Machine-learning estimates for materials that may not exist.

RbSnBi [Pnma] was studied in ML-r2SCAN, where its r2SCAN-BTE orientationally averaged lattice thermal conductivity at room temperature in the isotopically pure limit equals 0.259 W/(m K).
Na₈Al₆Si₆O₂₅ [P1̄] was studied in ML-r2SCAN, where its r2SCAN-BTE orientationally averaged lattice thermal conductivity at room temperature in the isotopically pure limit equals 2.57 W/(m K).
Within ML-r2SCAN, YNpSe₂S₂ [P2₁] is found to have a r2SCAN-BTE orientationally averaged lattice thermal conductivity at room temperature in the isotopically pure limit of 2.09 W/(m K).
CsTmS₂ [P6₃/mmc] was studied in ML-r2SCAN, where its r2SCAN-BTE orientationally averaged lattice thermal conductivity at room temperature in the isotopically pure limit equals 4.1 W/(m K).
Within ML-r2SCAN, Sr4RhNbO8 [Cmmm] is found to have a r2SCAN-BTE orientationally averaged lattice thermal conductivity at room temperature in the isotopically pure limit of 3.04 W/(m K).
Within ML-r2SCAN, K₃BN₂ [P2₁/c] (T = 300 K) is found to have a monoisotopic lattice thermal conductivity of 1.20 W/(m K).
ScAl₃Sb₄ [I4̄2m] (temperature: 300) was studied in ML-r2SCAN, where its r2SCAN-BTE orientationally averaged lattice thermal conductivity at room temperature in the isotopically pure limit equals 12.7 W/(m K).
Within ML-r2SCAN+rVV10, Cr3Ti2WO16 [P-1] (at 300 K) is found to have a monoisotopic lattice thermal conductivity of 1.78 W/(m K).
Within ML-r2SCAN, Hf₂ON₂ [P3̄c1] (T = 300 K) is found to have a monoisotopic lattice thermal conductivity of 11.1 W/(m K).
Within ML-r2SCAN, KCrZrS₄ [Pm] is found to have a r2SCAN-BTE orientationally averaged lattice thermal conductivity at room temperature in the isotopically pure limit of 2.84 W/(m K).
Na₃TaNb₂O₆ [P6̄m2] (temperature: 300) was studied in ML-r2SCAN, where its r2SCAN-BTE orientationally averaged lattice thermal conductivity at room temperature in the isotopically pure limit equals 29.6 W/(m K).
Within ML-r2SCAN+U, Co₂Ti₃O₈ [R3̄m] (T = 300 K) is found to have a monoisotopic lattice thermal conductivity of 5.1 W/(m K).
CsFe₄Te₄ [Pmmm] (T = 300 K) was studied in ML-r2SCAN+rVV10, where its monoisotopic lattice thermal conductivity equals 1.07 W/(m K).
ScTiSbO₆ [P4₂nm] (temperature: 300) was studied in ML-r2SCAN, where its r2SCAN-BTE orientationally averaged lattice thermal conductivity at room temperature in the isotopically pure limit equals 11.9 W/(m K).
Na₃Y₃Sb₈C₆O₃₂ [Fmmm] (T = 300 K) was studied in ML-r2SCAN, where its monoisotopic lattice thermal conductivity equals 1.15 W/(m K).
CaHf₄Mg₃O₁₀ [P2/m] (T = 300 K) was studied in ML-r2SCAN+U, where its monoisotopic lattice thermal conductivity equals 7.1 W/(m K).
Within ML-r2SCAN, Sr3Sc6TiGa3O17 [C2/c] (temperature: 300) is found to have a r2SCAN-BTE orientationally averaged lattice thermal conductivity at room temperature in the isotopically pure limit of 3.7 W/(m K).
CaMgSi₂As₄ [I4̄] was studied in ML-r2SCAN+rVV10, where its r2SCAN-BTE orientationally averaged lattice thermal conductivity at room temperature in the isotopically pure limit equals 1.92 W/(m K).
Within ML-r2SCAN, Li15Nb2Al9Si6O36 [C2] is found to have a r2SCAN-BTE orientationally averaged lattice thermal conductivity at room temperature in the isotopically pure limit of 6.0 W/(m K).
Within ML-r2SCAN, BaNiH6 [R-3m] (temperature: 300) is found to have a r2SCAN-BTE orientationally averaged lattice thermal conductivity at room temperature in the isotopically pure limit of 5.4 W/(m K).
Mg₂SeS [P4̄m2] (temperature: 300) was studied in ML-r2SCAN+rVV10, where its r2SCAN-BTE orientationally averaged lattice thermal conductivity at room temperature in the isotopically pure limit equals 22.6 W/(m K).
SeI [C2/m] (at 300 K) was studied in ML-r2SCAN+rVV10, where its monoisotopic lattice thermal conductivity equals 0.87 W/(m K).
Within ML-r2SCAN+rVV10, rubidium germanide (RbGe) [P2₁2₁2₁] (T = 300 K) is found to have a monoisotopic lattice thermal conductivity of 0.36 W/(m K).
CaAgScSe₃ [Cmcm] (T = 300 K) was studied in ML-r2SCAN, where its monoisotopic lattice thermal conductivity equals 1.06 W/(m K).